# ML estimates (not calculations)

With ML-r2SCAN meta-GGA, we obtain for tetragonal YNi2Ta2 in P4/nmm, no. 129 a minimum unscreened ħω_p over polarizations of 2.24 eV.
Calculations on monoclinic Be9Ge4N5 in P21/m, no. 11 with ML-r2SCAN meta-GGA yield a minimum unscreened ħω_p over polarizations of 0.57 eV.
With ML-r2SCAN meta-GGA, we obtain for orthorhombic Pd5Ge in Cmme, no. 67 a minimum unscreened ħω_p over polarizations of 3.71 eV.
With ML-r²SCAN+rVV10, we obtain for monoclinic Y4SiBiSe2 in P2/m, no. 10 a minimum unscreened ħω_p over polarizations of 3.41 eV.